# Estimates from a network trained on simulations for real and hypothetical materials (not first-principles results)

With ML-r2SCAN, we obtain for CsLu2CuSe4 (Cmcm) an effective mass of electrons of 0.6 m0.
With ML-r2SCAN+rVV10, we obtain for C12H8Rb3N3O7 (P-1) an effective mass of electrons of 12 m0.